Estimated by a model fitted to DFT

zircon, ZrSiO4, substitutional Zn on the Zr sublattice beside Mn on the Si site by ML-HSE06 → binding energy for all-neutral constituents 2.17 eV
4H-SiC, single Te atom replacing Si immediately neighbouring an empty Si lattice site by estimated HSE06 → pair binding energy at total charge +2 0.45 eV
wurtzite AlN (P63mc), Cl atom occupying a N site beside substitutional Cl on the N sublattice by ML-HSE06 → binding energy of the complex formed via Cl_N(0) + Cl_N(0) → Cl_N–Cl_N(0) 0.49 eV
wurtzite GaN (P63mc), Cu on Ga's site next to Ge on Ga's site by estimated HSE06 → charge-conserving binding energy for Cu_Ga(-1) + Ge_Ga(+1) → Cu_Ga–Ge_Ga(0) 0.56 eV
bulk 2H-WSe2, single Nb atom replacing W and the W interstitial on neighbouring sites by ML-predicted HSE06 → binding energy (positive if they attract) (Fermi level at mid-gap) 1.11 eV
cubic BN, Ag on B's site next to Zr on B's site by ML-predicted HSE06 → binding energy of the complex formed via Ag_B(-1) + Zr_B(+1) → Ag_B–Zr_B(0) 1.32 eV
cubic diamond (C), nearest-neighbour pair of one Ni atom in an interstitial position and Nb occupying one C site by ML-estimated HSE06 → binding energy (positive if they attract) (Nb_C(0) + Ni_i(0) → Nb_C–Ni_i(0)) 2.01 eV
crystalline InGaZnO4, with Ga and Zn ordered in rows, fluorine interstitial beside substitutional silver on the gallium sublattice by surrogate HSE06 → fixed-charge binding energy for Ag_Ga(0) + F_i(0) → Ag_Ga–F_i(0) 0.97 eV
monoclinic ZrO2, Be_Zr-C_Zr pair by ML-predicted HSE06 → binding energy of the pair in charge state -2 0.84 eV
baddeleyite-type HfO2, S at an O site beside substitutional Ag on the Hf sublattice by surrogate HSE06 → fixed-charge binding energy (q = -1) 2.84 eV
silicon, S_Si-Cr_i complex by ML-HSE06 → binding energy in the neutral charge state 1.4 eV
germanium, nearest-neighbor pair of a lithium atom at an interstitial site and tellurium at a germanium site by estimated HSE06 → binding energy for Te_Ge(+2) + Li_i(+1) → Te_Ge–Li_i(+3) -0.56 eV
bulk 2H-MoS2, Se on S's site next to interstitial Ni by estimated HSE06 → binding energy at E_F = the conduction band's bottom -0.04 eV
zinc-blende GaAs, complex of one Hf atom in place of a host Ga atom and Ag occupying one Ga site at nearest-neighbour separation by ML-HSE06 → equilibrium binding energy at the valence band's top 0.15 eV
zinc-blende SiGe (F-43m), O on Si's site next to interstitial vanadium (V, which isn't a vacancy), an ordered alloy by ML-predicted hybrid DFT (HSE06) → binding energy (positive if they attract) (O_Si(-1) + vanadium_i(0) → O_Si–vanadium_i(-1)) 2.06 eV
In0.5Ga0.5As, with In and Ga in alternate (001) planes (the real alloy is mostly random), Ag_In-V_Ga pair by surrogate HSE06 → energy gain upon Ag_In(-1) + v_Ga(-1) → Ag_In–v_Ga(-2) 0.34 eV